Please note that all values here are machine-learned estimates of the indicated method's results, not actual calculations or measurements. Some random noise has been added.

What does ML-HSE06 give for the binding energy (positive if they attract) (between neutral defects) of a W–B defect pair (WSi–BSi) in zincblende Si<sub>0.5</sub>Ge<sub>0.5</sub> (an ordered alloy)? 0.2 eV.
Q: What is the ML-HSE06 capture energy (drop in energy on adding one neutral interstitial to the neutral cluster) for the complex formed when sodium at an interstitial site joins the CV cluster in diamond-cubic Ge (Fd-3m)? A: 2.7 eV.
As for a dopant-vacancy complex of composition SnV in germanium with interstitial oxygen attached (remark: all defects neutral), the interstitial-to-cluster binding energy with ML-HSE06 comes out at about 1.52 eV.
Using ML-HSE06, we find that the interstitial trapping energy (energy before capture minus energy after, neutral charge states throughout) for a single niobium interstitial held at the vacancy-dopant cluster ZnV in Si is about 2.8 eV.
At the ML-HSE06 level, the pairing energy (neutral pair from neutral constituents, energy released on pairing) for the Sc interstitial paired with substitutional Ti in Si-I is 1.8 eV.
For the total binding energy (fully separated minus clustered, neutral charge states throughout) for a complex of one vacancy and two Zn and one Ge on adjoining lattice sites in diamond cubic Si (Fd-3m, no. 227), the ML-HSE06 value is 4.1 eV.
Entry for an As–Ta defect pair (As_{Ge}–Ta_{i}) in α-germanium: ML-HSE06 complex binding energy for neutral pair from neutral constituents (positive means attraction) = about 0.4 eV.
For a system consisting of Pt on Ge's site next to interstitial Mn in diamond-cubic Ge (Fd-3m), the ML-HSE06 complex binding energy (isolated defects minus complex) for neutral pair from neutral constituents is about 1.72 eV.
The ML-HSE06 number for the binding energy (positive if they attract) (between neutral defects) of substitutional vanadium complexed with substitutional antimony in α-germanium is 0.4 eV.
Modelling substitutional Cd on the Si site paired with substitutional N on the Si site in zinc-blende Si₀.₅Ge₀.₅ (modeled as an ordered alloy) with ML-HSE06, one finds that the complex binding energy for neutral defects (isolated defects minus complex) is 0.8 eV.
If ML-HSE06 is used for the S_i-Zr_Ge complex in zinc-blende Si0.5Ge0.5 (F-43m, ordered alloy), the resulting E_b (neutral pair from neutral constituents, positive means attraction) is 2.55 eV.
For a system consisting of a vacant site bordered by one Sb and three Sn in substitutional positions in Ge (remark: all defects neutral), the ML-HSE06 total cluster binding energy is 3.01 eV.
If ML-HSE06 is used for the complex formed when sodium at an interstitial site joins a vacant site bordered by one In in substitutional positions in silicon-I, the resulting sequential binding energy (energy with which the preformed neutral cluster holds one further neutral interstitial) is about 2.14 eV.
ML-HSE06 pairing energy (neutral pair from neutral constituents, > 0 is attractive) for the (B_i–Br_Ge) defect complex in zinc-blende SiGe (F-43m, ordered alloy structure): 3.8 eV.
